Estimates, from a fitted model

# ML-estimated shear modulus [GPa]
SnPt0.5Ni0.5: 49.5
AlSi2AgO6: 66
As0.63P0.37: 24.6
Nb0.95Mn0.05N0.96: 156
Mg8Ca3.25Si4Pd38.75: 51
Cs6CaCu3Ge10O27: 25.8
Ni4Sn4.1Sb7.9 (space group Im-3): 40.3
VSnPd2 (space group Fm-3m): 35.2
CeGa: 31.0
Nb0.75Hf0.25C0.967: 202
Ba3Ca3Al2Co6Si29: 65
Cs2Mg3S4: 16.1
Nd2CaAl2O7: 107
CaAl2P2O7: 31.3
Cr3O2: 84
Ca2ZrIrF12: 21.1